Approximate values from a learned model for known or invented materials (not first-principles results):

Na3V(SO4)3 (P21/c) was studied in ML-HSE, where its predicted band gap equals 3.30 eV.

Within ML-HSE, DyGaTe3 (P41212) (remark: 4f levels left out) is found to have a predicted band gap of 1.09 eV.

LiAuSb (P63/mmc) was studied in ML-HSE, where its predicted band gap equals 0.00 eV.

Cu2ZnO4 (I41/a) was studied in ML-GW (G0W0@r2SCAN), where its predicted band gap equals 1.33 eV.

Within ML-HSE, C23H14I2O (P-1) is found to have a predicted band gap of 2.79 eV.

SrCaNi(PO4)2 (P-1) was studied in ML-HSE, where its predicted band gap equals 5.32 eV.

Sr2Sb3I (R3c) was studied in an ML model of an optimally tuned hybrid with spin-orbit coupling, where its predicted band gap equals 1.13 eV.

SiSnF8 (I-43m) was studied in ML-HSE, where its predicted band gap equals 7.01 eV.

Within ML-HSE, AlAsSe4 (C2/c) is found to have a predicted band gap of 1.65 eV.

Zn16Hg7PdGe8O32 (P1) was studied in ML-HSE, where its predicted band gap equals 1.52 eV.

Within ML-HSE, Ba4Ca5Mn8TiO27 (R3m) is found to have a predicted band gap of 3.32 eV.

Within ML-HSE, MoCd7Sb16 (I222) is found to have a predicted band gap of 0.35 eV.

Sr3Si3RuPt (R3m) was studied in ML-HSE, where its predicted band gap equals 0.00 eV.

RaCe2MnS5 (I4/mcm) was studied in ML-HSE06+D3, where its predicted band gap equals 2.41 eV.

Within ML-HSE, KCaNdWO6 (F-43m) (remark: 4f levels left out) is found to have a predicted band gap of 3.93 eV.

Na3Li8InAl12O24 (P1) was studied in ML-HSE, where its predicted band gap equals 3.93 eV.

Within ML-HSE, Eu2Sn4O11 (C2/c) is found to have a predicted band gap of 3.26 eV.

Within ML-HSE, SrCaMg4P4 (P21/m) is found to have a predicted band gap of 1.92 eV.

Nd6Al3As8Au3 (I-43d) was studied in ML-HSE (remark: 4f levels left out), where its predicted band gap equals 0.89 eV.

Within ML-HSE, C16H11MnN4O3 (P63/m) is found to have a predicted band gap of 3.31 eV.

Within ML-HSE, Ba7SrMg4Mo4O24 (P21/m) is found to have a predicted band gap of 3.47 eV.

Within ML-HSE, Fr4Ge2Te3Se3 (Cmce) is found to have a predicted band gap of 2.01 eV.

Within ML-HSE, Rb5BaPaTl3Se4S6 (Pm) is found to have a predicted band gap of 0.23 eV.

NiHf2S4 (P-1) was studied in ML-DD-RSH-CAM with spin-orbit coupling, where its predicted band gap equals 0.97 eV.

Within ML-HSE, C14H12ClIN2O3 (P-1) is found to have a predicted band gap of 3.37 eV.

Sc2BiSb5O17 (P21/m) was studied in ML-GW (G0W0@r2SCAN), where its predicted band gap equals 4.21 eV.

PbPdSi(P2O7)2 (P21/m) was studied in ML-HSE, where its predicted band gap equals 3.84 eV.

Ba9Mg3Be3ZnTe16 (P3m1) was studied in ML-HSE, where its predicted band gap equals 1.97 eV.

CsTl3PtCl4 (P21) was studied in ML-HSE, where its predicted band gap equals 2.42 eV.

Cs2LaGdS4 (P-3m1) was studied in ML-HSEsol, where its predicted band gap equals 3.23 eV.

Tl2GeBr2F4 (C2/m) was studied in ML-HSE, where its predicted band gap equals 4.16 eV.

Within ML-HSE, ScBi2SbO4(TeO3)2 (P-1) is found to have a predicted band gap of 3.64 eV.